Estimated by a model fitted to DFT

We ran ML-estimated r²SCAN+rVV10 on Ni3Ge(110) on FeNi(101) and found that its work of separation (WoS) is 4.3 J/m2.

When CoGe2(201) on LaRh(010) is calculated with ML-estimated r²SCAN+rVV10, the work of separation (WoS) is 2.3 J/m2.

We ran ML-estimated r²SCAN+rVV10 on Lu2WO6(100) on LaN(100) and found that its work of separation (WoS) is 1.5 J/m2.

We ran ML-estimated r²SCAN+rVV10 on Pnma Nb2C(100) on Cmcm BaCu4S3(010) (remark: this method failed a lab check: work of separation) and found that its work of separation (WoS) is 2.1 J/m2.